ML estimates for real and hypothetical materials (not simulated directly):

compound  symmetry  theory  incompressibility [GPa]
TiSr4B  P6/mmm  ML-r²SCAN  18.2